crystal, symmetry, case, theory, remark, result
VCr5, Cmmm, -, ML-r²SCAN, -, modulus of rigidity 102 GPa
largely disordered BeTa deposited on a-SiO₂, -, -, ML-r²SCAN, a learned potential made the glass, unrelaxed Wad 3.0 J m⁻²
FeNb₄Ir, #65, -, ML-GGA-PBEsol, -, K0 225 GPa
ZnS0.3125Se0.6875/Al0.3125Ga0.6875As0.75Sb0.25 on In0.25Ga0.75As(001), -, -, ML-HSE06 + SOC, this method failed a lab check, conduction band offset of Al₀.₃₁₂₅Ga₀.₆₈₇₅As₀.₇₅Sb₀.₂₅ with respect to ZnS₀.₃₁₂₅Se₀.₆₈₇₅ 0.2 eV
strontium carbonate (SrCO₃), #66, "migration of the Sr vacancy, ion charge: 2, path: the easiest", ML-HSE06 on a learned potential's paths, -, migration barrier 1.2 eV
magnesium metastannate (MgSnO₃), #148, "migration of the Mg vacancy, ion charge: 2, path: the easiest", ML-r2SCAN on a learned potential's paths, -, migration barrier 2.0 eV
Ba₂YBS₅, #2, -, ML-r2SCAN and r2SCAN+rVV10, -, ε_inf 4.9
Ta₃Ir, #210, -, ML-r²SCAN, -, direction-averaged coefficient of linear thermal expansion (CLTE) at 300 K 5 ppm/K
UV₃₀C₃₀H, #148, -, ML-r²SCAN, -, direction-averaged coefficient of linear thermal expansion (CLTE) at 300 K 7 ppm/K
Bi₃SbPb₄I₄O₈, #6, at 300 K, ML-r²SCAN, -, lattice thermal conductivity κl in the absence of isotopic disorder 0.7 W/m-K
amorphous Al61Fe22La17 oxide, -, -, ML-r2SCAN+rVV10, a learned potential made the glass, gravimetric density 4.2 g/cm3
amorphous B48Co40Y12, -, -, ML-r²SCAN, a learned potential made the glass, formation energy -0.2 eV per atom
amorphous YLaSiSrOx (Y:La:Si:Sr = 61:30:5:4), -, -, ML-r²SCAN, a learned potential made the glass, estimated gap with tail states 3.9 eV
MnCoGa(1 1 0) surface, #107, -, ML-r²SCAN, -, meta-GGA (r2SCAN) adsorption energy for *H -0.4 eV
Fm-3m ZrN(100) on Pbcm PbO(100), -, -, ML-r2SCAN+rVV10 with HSE06 band edges, this method failed a lab check, electron injection barrier -0.1 eV
HgCa₂O₃, #166, -, ML-r²SCAN, -, ε_inf 4.0